Surrogate-model predictions

Nb3Se4(10-10)/ZrN(100) by ML-estimated r2SCAN+rVV10 => work of separation 1.59 J/m²
ZrTe(11-20)/Sr(10-11) by ML-estimated r2SCAN+rVV10 => work of separation 1.13 J/m²
TiSi(110)/GaF3(10-14) by ML-estimated r2SCAN+rVV10 (remark: this method failed a lab check: work of separation) => work of separation 1.64 J/m²
SrSn(010)/TiSe(10-10) by ML-estimated r2SCAN+rVV10 => work of separation 0.6 J/m²
I4/mcm Nb5Si3(101) on P2/c GdTaO4(001) by ML-estimated r2SCAN+rVV10 (remark: this method failed a lab check: work of separation) => work of separation 1.83 J/m²
TiB2(0001)/Ag2SO4(001) by ML-estimated r2SCAN+rVV10 (remark: this method failed a lab check: work of separation) => work of separation 3.19 J/m²
WSi2(001)/BaAgP(0001) by ML-estimated r2SCAN+rVV10 (remark: this method failed a lab check: work of separation) => work of separation 0.86 J/m²
rock salt-structured TaC(001) covered by CuZn(110) by ML-estimated r2SCAN+rVV10 (remark: this method has passed no lab check, and failed one on pairs that react) => work of separation 2.03 J/m²